These calculated values have been blurred a little, so none is exact

1. hafnon, HfSiO4, La in place of one Hf atom next to a H interstitial: approximate HSE06 binding energy associated with La_Hf(0) + H_i(+1) → La_Hf–H_i(+1) 0.54 eV
2. β-Ga2O3, C at a site normally held by O paired with substitutional Zn on the Ga site at nearest-neighbour distance: approximate HSE06 reaction energy gain for C_O(+1) + Zn_Ga(-1) → C_O–Zn_Ga(0) 0.43 eV
3. InGaZnO4 in P2/m, interstitial O beside Hf at an In site, an ordered alloy: approximate HSE06 neutral-state association energy 0.69 eV
4. monoclinic ZrO2, Hf substituting for Zr paired with Nb replacing a Zr atom: approximate HSE06 neutral binding energy 0.17 eV
5. tetragonal SrTiO3, nearest-neighbor pair of a H atom at an interstitial site and a missing Ti atom: approximate HSE06 (remark: sensitive to the host's soft mode; the perfect host can distort, which the reference lacks; the host may rearrange around v_Ti–H_i(+1); the host may rearrange around v_Ti(0); v_Ti can rearrange into a lower defect) stabilization energy of the pair in v_Ti(0) + H_i(+1) → v_Ti–H_i(+1) 0.93 eV
6. monoclinic HfO2 in P21/c, nearest-neighbour pair of substitutional Ca on the Hf site and one Sc atom in place of a host Hf atom: approximate HSE06 binding energy at E_F = the conduction band's bottom -0.02 eV
7. α-Al2O3, complex of N at an O site and interstitial Cu: approximate HSE06 (remark: N_O–Cu_i(+5) may not be converged) binding energy (positive if they attract) (N_O(+3) + Cu_i(+2) → N_O–Cu_i(+5)) -2.15 eV
8. bixbyite In2O3 in Ia-3, Ti at a site normally held by In and Sn substituting for In on neighbouring sites: approximate HSE06 neutral-state association energy -0.17 eV
9. rhombohedral LaAlO3, substitutional Hf on the Al site as a nearest neighbour of Sr at a site normally held by La: approximate HSE06 binding energy (positive if they attract) (Hf_Al(+1) + Sr_La(-1) → Hf_Al–Sr_La(0)) 0.14 eV
10. diamond cubic Si in Fd-3m, Se on Si's site next to interstitial Si: approximate HSE06 (remark: Se_Si–Si_i(0) has rearranged away from the named sites) binding energy with pair and constituents neutral 3.11 eV
11. hexagonal GeO2, complex of a N_O substitution and substitutional nitrogen on the oxygen sublattice: approximate HSE06 energy gain upon N_O(0) + N_O(0) → N_O–N_O(0) 1.9 eV
12. α-quartz SiO2, B on Si's site next to N on O's site: approximate HSE06 (remark: B_Si–N_O(+2) has rearranged away from the named sites; the host may rearrange around B_Si–N_O(+2)) fixed-charge binding energy for B_Si(+1) + N_O(+1) → B_Si–N_O(+2) 3.06 eV
13. HfZrO4 in Pc, Al_Hf substitutional defect with H at an interstitial site as its nearest neighbour, an ordered alloy: approximate HSE06 reaction energy gain for Al_Hf(-1) + H_i(+1) → Al_Hf–H_i(0) 0.79 eV
14. beta-Si3N4 in P63/m, single P atom replacing Si paired with H at an interstitial site at nearest-neighbour distance: approximate HSE06 binding energy of the complex formed via P_Si(+1) + H_i(+1) → P_Si–H_i(+2) -0.56 eV
15. zinc-blende GaAs in F-43m, complex of the V_Ga defect and Te substituting for As at nearest-neighbour separation: approximate HSE06 (remark: v_Ga can rearrange into a lower defect) binding energy (positive if they attract) (Fermi level at mid-gap) 1.34 eV
16. 2H-MoS2 in P63/mmc, 1NN complex of a single O atom replacing S with O occupying one S site: approximate HSE06 binding energy (positive if they attract) (O_S(0) + O_S(0) → O_S–O_S(0)) -0.1 eV